Estimates, from a fitted model

For each compound: ML-estimated Debye θ [kelvins]; ML-estimated room-temperature thermal conductivity [W/(cm K)]
YRuAsO: 360 0.067
YFePd4: 293 0.210
Cr2.9SnW3.1: 349 0.058
Co0.6Ni0.4Sn2: 276 0.355
Zr9BMo4: 264 0.076
Tl4Sn3Te9: 127 0.00408
F2OS2Sr2Zn2: 319 0.0176
cubic BiPdS [#198]: 198 0.075
Ho5.8Ni3.2S8: 291 0.0256
YPt2Sn: 237 0.190
MgNi2As: 305 0.166
BaGdKTe3: 161 0.0110
SrAg2GeSe4: 176 0.0051
CuSb3As5: 239 0.0189
Pt3Sn7: 211 0.304
hexagonal Ta2V3.36Ge0.64 [#194]: 373 0.096
GaPdTe2: 188 0.053
ScAlNi4: 445 0.232
TaInS2: 207 0.106
CuIr2Te3.91S0.09: 160 0.0346
hexagonal Tm2Rh12As7 [#176]: 295 0.060
AuGa4Co: 278 0.268
Rb2GeTe2: 142 0.0069
AgGe2P3: 344 0.0379
NbN0.85B0.15: 536 0.256
Ho2TiPt5B2: 277 0.135
cubic Sb2Pd3B [#212]: 221 0.148
Al2MgSe4 spinel: 294 0.0248
tetragonal BaBiB3 [#107]: 316 0.079
LuGa5Fe: 332 0.254
AlB3Pt3: 323 0.167
Ti2Nb0.69AlN0.31: 452 0.073